crystal; symmetry; functional; smallest principal plasma frequency [eV]
rhombohedral Sc₂Ni₃Ag; R3̄m; ML-DFT (r2SCAN); 3.52
tetragonal Al₂₀SiRu₂₄; P4₂/mcm; ML-DFT (r2SCAN); 6.04
orthorhombic Mg₃RuGe₂; Immm; ML-DFT (r2SCAN); 2.61
tetragonal WAgRu₂; P4/mmm; ML-DFT (r2SCAN); 3.63
rhombohedral MnScTi₂Se₆; R3; ML-DFT (r2SCAN); 0.63
orthorhombic LaNi₃Bi; Imma; ML-DFT (r2SCAN); 2.16
tetragonal MnPt₄Ba₃; P4/mmm; ML-DFT (r2SCAN); 1.42
monoclinic Zr₁₀Ga₂As₃N₅; Cm; ML-DFT (r2SCAN); 1.99
orthorhombic LaPd₃In₂; Pnma; ML-DFT (r2SCAN); 2.38
LaNi9Mg4; I4/mcm; ML-DFT (r2SCAN); 2.46
NiY2Al; P63/mmc; ML-DFT (r2SCAN); 2.49
tetragonal Ca₅AgMg₂; I4/mcm; ML-DFT (r2SCAN); 3.34